# Approximate values from a learned model

Formula & Symmetry & System & Method & Remark & Result \\
\hline
Y3PtGe3 & Cmcm & (011) surface & ML-r²SCAN & - & work function 3.19 eV \\
RhAs/GaAs(100) interface & - & - & ML-r²SCAN & - & interface energy E$_{int}$ 0.89 J/m² \\
Ge5Sn9 & P1 & - & ML-r²SCAN+U and HSE06 & - & low-frequency dielectric constant 19.8 \\
amorphous Al$_{20.6}$La$_{7.8}$Si$_{5.8}$Y$_{4.7}$O$_{61.2}$ & - & - & an ML model of a learned potential & - & dens. 3.94 g/cm³ \\
CuGa$_2$PTe$_2$ (001) surface & I$\bar{4}$m2 & - & ML-r²SCAN & - & E$_{surf}$ 0.43 J/m² \\
Bi$_{16}$GeO$_{19}$(MoO$_3$)$_7$ (100) surface & P1 & - & ML-r²SCAN & - & E$_{surf}$ 0.54 J/m² \\
ordered Sc$_{0.125}$Al$_{0.875}$N & Pm & - & ML-r²SCAN & - & formation energy from the elements -1.62 eV atom⁻¹ \\
InAsTe$_2$ (02$\bar{2}$7) surface & R3m & - & ML-r²SCAN & - & energy of sulfur adsorption with the regularized-restored SCAN (r²SCAN) functional 0.11 eV \\
Ta2B on 3C-SiC(110) & - & - & ML-r²SCAN with HSE06 band edges & this method failed a lab check & Schottky barrier Φ$_n$ 0.46 eV \\
BeCu2H3Pt3 & I4/m & - & ML-r²SCAN, quasi-harmonic to first order & - & mean linear thermal expansion coefficient at room temperature from r2SCAN 12.0 ×10⁻⁶ K⁻¹ \\
GaTe monolayer/Tl(0001) interface & - & - & ML-r²SCAN+rVV10 with HSE06 band edges & this method failed a lab check & Schottky barrier Φ$_n$ 0.34 eV \\
amorphous Ga$_{19.2}$Sn$_{11.3}$In$_{7.2}$O$_{62.3}$ & - & - & ML-r²SCAN & a learned potential made the glass & total dielectric constant (electronic + ionic) 13.5 \\
CuAl$_3$ & Cmcm & - & ML-r²SCAN & - & formation energy from the elements -0.06 eV atom⁻¹ \\
Zr$_3$Ta gate on HfO$_2$ & - & - & ML-r²SCAN & a learned potential made the glass; this method failed a lab check & eWF 3.53 eV \\
C$_{19}$H$_{17}$B & P2$_1$ & - & ML-HSE06 & - & estimated band gap 3.87 eV \\
FeInO3 & P3m1 & - & ML-PBEsol+U & - & electronic contribution to the dielectric constant 6.06 \\
Pt$_3$Mo gate on ZrO$_2$ & - & - & ML-r²SCAN & a learned potential made the glass & unrelaxed work of adhesion 2.08 J/m² \\
tetragonal SnO$_2$(110)/hexagonal WSe$_2$(0001) stack & - & - & ML-r²SCAN+rVV10 with HSE06 band edges & - & valence band step from WSe$_2$ to SnO$_2$ -3.21 eV \\
Ra$_2$InP & Pmmn & - & ML-r²SCAN & - & bulk modulus B$_0$ 23.9 GPa \\
amorphous AsPSe (atomic ratio As:P:Se = 3:13:84) & - & - & ML-r²SCAN with HSE06's shift & a learned potential made the glass; this method failed a lab check & estimated optical band gap (Tauc) 1.49 eV \\
CdHg$_2$Te$_3$ & Fdd2 & - & ML-r²SCANh & - & low-frequency dielectric constant 17.0 \\
tetragonal CdSiAs$_2$(101)/tetragonal HfSiO$_4$(101) stack & - & - & ML-r²SCAN+rVV10 with HSE06 band edges & - & valence band step from HfSiO$_4$ to CdSiAs$_2$ 2.88 eV \\
Ba11ScAu4NO17 & I4/mmm & - & ML-r²SCAN & without LO-TO splitting & highest Γ-point phonon frequency 651 cm^-1 \\
Li$_9$V$_4$Co$_9$P$_8$O$_{48}$ & P$\bar{1}$ & - & ML-r²SCAN+U & without LO-TO splitting & highest Γ-point phonon frequency 1152 cm^-1 \\
V(110)/ReO$_3$(110) stack & - & - & ML-r²SCAN+rVV10 & this method failed a lab check & interface separation energy 4.59 J/m² \\
SbOI & Pnma & at 300 K & ML-r²SCAN+rVV10 & - & phonon thermal conductivity of the isotopically pure crystal 2.16 W/(m K) \\
Pm-3m MgPd(110) on C2/m Nb6C5(021) & - & - & ML-r²SCAN+rVV10 & this method failed a lab check & work of separation per unit area 2.53 J/m² \\
Al$_x$Ga$_{1-x}$As (x = 0.5)/In$_{0.125}$Al$_{0.5}$Ga$_{0.375}$As$_{0.25}$Sb$_{0.75}$ heterojunction, pseudomorphic on GaAs(001) & - & - & ML-HSE06 + SOC & this method failed a lab check & valence band step from In$_{0.125}$Al$_{0.5}$Ga$_{0.375}$As$_{0.25}$Sb$_{0.75}$ to Al$_{0.5}$Ga$_{0.5}$As -1.06 eV \\
GeSb$_2$Se$_6$ & P$\bar{4}$n2 & - & ML-r²SCAN+rVV10 & - & formation energy from the elements -0.19 eV atom⁻¹ \\
Zn$_6$Ge$_5$Pt & Immm & - & ML-r²SCAN & - & estimated band gap 0.00 eV \\
ZnCa(HfO$_3$)$_2$ & P321 & - & ML-HSE06 & - & electronic contribution to the dielectric constant 3.84 \\
AlAs$_{1-x}$Sb$_x$ (x = 0.8125)/In$_{0.25}$Al$_{0.75}$As$_{0.4375}$Sb$_{0.5625}$ heterojunction, pseudomorphic on InP(001) & - & - & ML-HSE06 + SOC & this method failed a lab check & valence band step from In$_{0.25}$Al$_{0.75}$As$_{0.4375}$Sb$_{0.5625}$ to AlAs$_{0.1875}$Sb$_{0.8125}$ 0.06 eV \\